Output of a DFT surrogate (not simulated directly):

Mn$_{13}$Sn$_3$(010) surface (Amm2)
functional: ML-r2SCAN meta-GGA
surface energy: 1.16 J/m²

La2Cu3Ca3 (Pmmm), (112) surface
functional: ML-r2SCAN meta-GGA
surface energy: 0.70 J/m²

PdGe (palladium monogermanide) (Pm-3m), (211) face
functional: ML-DFT (PBEsol)
surface energy: 0.52 J/m²

Sc$_3$As(111) surface (Pnma)
functional: ML-r2SCAN meta-GGA
surface energy: 1.36 J/m²

Hf$_2$GaB(210) surface (Pm-3m)
functional: ML-r2SCAN meta-GGA
surface energy: 1.88 J/m²

TiW2 (Fd-3m), (331) surface
functional: ML-r2SCAN meta-GGA
surface energy: 3.39 J/m²

ordered RuGe$_{0.5}$Si$_{0.5}$(11-24) surface (P-6m2)
functional: ML-r2SCAN meta-GGA
surface energy: 1.83 J/m²

Sc$_8$Mo$_3$N$_{10}$(10-14) surface (R3m)
functional: ML-r2SCAN meta-GGA
surface energy: 1.89 J/m²

C$_7$H$_{15}$N$_3$O$_5$(20-1) surface (P2$_1$)
functional: ML-r²SCAN+rVV10
surface energy: 0.22 J/m²

YPd$_3$Ga$_2$(0001) surface (P6/mmm)
functional: ML-r2SCAN meta-GGA
surface energy: 1.43 J/m²

YbCo$_2$Si$_2$(101) surface (I4/mmm)
functional: ML-r2SCAN meta-GGA
surface energy: 2.21 J/m²

V$_4$N(221) surface (Cmce)
functional: ML-DFT (PBEsol)
surface energy: 2.85 J/m²

AlMgO$_3$(11-2) surface (C2/m)
functional: ML-r2SCAN meta-GGA
surface energy: 1.23 J/m²

Y$_5$Si$_2$Te(301) surface (I4/mcm)
functional: ML-r²SCAN+D4
surface energy: 1.09 J/m²

Rb3NbTe4 (I-43m), (110) surface
functional: ML-r2SCAN meta-GGA
surface energy: 0.17 J/m²

HfNiIr2 (P4/mmm), (100) surface
functional: ML-DFT (PBEsol)
surface energy: 2.93 J/m²